Machine-learning estimates for known or invented materials:

Within ML-r²SCAN, Ta2Ga3Pt4 (space group C2/m) is found to have an estimated bandgap energy of 0.00 eV.

amorphous silicon aluminum oxynitride (Si0.73Al0.27O1.65N0.143) was studied in ML-r2SCAN with HSE06's shift (remark: a learned potential made the glass; this method failed a lab check), where its estimated Tauc gap equals 6.32 eV.

triclinic C18H12CuIN6S2 (space group #2) was studied in ML-r2SCAN+rVV10, where its hole eff. mass equals 9.3 m_0.

Within ML-r2SCAN+rVV10 with HSE06 band edges, Pb(111) on BeO(11−20) (wurtzite structure) is found to have a Schottky barrier Φ_n of 4.61 eV.